Machine-learning estimates, not calculations

Formula  Functional  Work of separation [J/m²]
Pm-3m LiTl(110) on Pm-3m TbZn(110)  surrogate r2SCAN+rVV10  1.84